InGaAs (56.25% In)/In0.8125Ga0.1875As0.0625P0.9375, coherently strained to (001)-oriented InP by ML-HSE06 + SOC (remark: this method failed a lab check) -> conduction-band offset (In0.8125Ga0.1875As0.0625P0.9375 minus In0.5625Ga0.4375As) 0.34 eV
YNi3 in contact with zinc oxide (000-1) by ML-r²SCAN -> interfacial energy per unit area (γ_int) -3.13 J/m^2
lanthanum monosilicide in contact with AlGaN2(10-10) by ML-r²SCAN -> interfacial energy per unit area (γ_int) 0.66 J/m^2
β-(Al0.75Ga0.25)2O3/β-(Al0.75In0.25)2O3, coherently strained to (010)-oriented β-Al1.25In0.25Ga0.5O3 by an ML model of a dielectric-dependent hybrid + SOC (remark: this method failed a lab check) -> conduction-band offset (β-Al1.5In0.5O3 minus β-Al1.5Ga0.5O3) -0.74 eV
Ag2Br3Na (I4/mmm, tetragonal) by ML-r2SCAN+rVV10 -> formation energy -0.85 eV per atom
carlfriesite (CaO8Te3), O-site N, optimal growth conditions for forming the defect by ML-r2SCAN with HSE06 band edges (remark: further charges may be stable) -> midgap formation energy 3.78 eV
NScSnTi2 (P4/mmm, tetragonal) by ML-r²SCAN -> estimated electronic band gap 0.00 eV
Rh4Fe3CuAs4 (Cmcm) by ML-r²SCAN -> G-modulus 49 GPa